Machine-learning estimates, not calculations

| crystal | space group | system | theory | remark | result |
|---|---|---|---|---|---|
| molybdenite (molybdenum disulphide) | #194 | Te(S)–Y(Mo) | surrogate HSE06 | shallow levels aren't counted | (2-/-) CTL above the VBM 0.67 eV |
| zinc-blende InP | F-43m | S on P's site next to Zr on In's site | surrogate HSE06 | - | pairing energy (S(P)⁺ + Zr(In)⁺ → (S(P)-Zr(In))²⁺, positive means attraction) -0.43 eV |
| C-type yttria | - | Va(O)–Mnᵢ | estimated HSE06 | shallow levels aren't counted | (2-/-) CTL above the VBM 5.57 eV |
| HfO2 | Pca21 | As on O's site next to interstitial Ni | surrogate HSE06 | - | pairing energy (E_F at the CBM, positive means attraction) 0.53 eV |
| tetragonal zirconium dioxide | - | diffusion of the Al(Zr)-Va(Zr) complex, -5 charge state | surrogate HSE06 | - | migration barrier 2.61 eV |
| beta-silicon nitride | #176 | Ge(Si)–Liᵢ | estimated HSE06 | shallow levels aren't counted | (-/+) CTL above the VBM 3.79 eV |
| gallium(III) arsenide (GaAs) | - | Si(Ga)–Oᵢ | ML-HSE06 | - | pairing energy (Si(Ga)⁺ + Oᵢ⁰ → (Si(Ga)-Oᵢ)⁺, positive means attraction) 0.32 eV |
| wurtzite ZnO | P63mc | Ag on Zn's site next to Hf on Zn's site | ML-estimated HSE06 | shallow levels aren't counted | (+/2+) CTL above the VBM 0.33 eV |
| tetragonal STO | - | Mn(Sr)–Kᵢ | ML-estimated HSE06 | - | pairing energy (Mn(Sr)²⁺ + Kᵢ⁺ → (Mn(Sr)-Kᵢ)³⁺, positive means attraction) 0.22 eV |
| gallium(III) nitride (GaN) | - | Mo(Ga)–Va(N) | surrogate HSE06 | shallow levels aren't counted | (+/2+) CTL above the VBM 1.66 eV |
| AlAs | F-43m | Ga migration by the vacancy mechanism, zinc-blende, on Al's site, paired with a vacancy of Al, charge -3 | ML-predicted r²SCAN | - | migration barrier 1.92 eV |
| fluorite-type calcium fluoride | - | Nᵢ migration, +3 charge state | ML-HSE06 | - | migration barrier 1.07 eV |